Sr2Pt3O8 (space group I4mm, No. 107); ML-r2SCAN; intensity of the strongest infrared line: 2336 km/mol
KAg2RhF6 (space group R-3, No. 148); ML-r2SCAN; vibrational free energy at 50 K: 40.5 meV atom⁻¹
LiTi2Se4 (space group Fd-3m, No. 227); ML-r2SCAN; universal elastic anisotropy (A_U): 0.55
Ca3Ga2Sb4 (space group Pnnm, No. 58); ML-r²SCAN+rVV10; average sound speed v_avg: 2.61 km/s
LiBa4P3 (space group R-3m); ML-r²SCAN with spin–orbit coupling; band gap E_g including spin-orbit coupling (r2SCAN): 0.97 eV
Lu2Nb2PSe11S2 (space group C2/c, No. 15), at 300 K; ML-r²SCAN+rVV10; volumetric specific heat at constant volume: 1.50 MJ/(m³ K)
BaLaScZrO6 (space group R3, No. 146); ML-r2SCAN; e⁻ polaron eff. mass: 3.03 m_0
Y2Ti5Cu5 (space group Pmmm, No. 47); ML-r2SCAN; spectral reflectance R(λ) at 650 nm: 56.7 %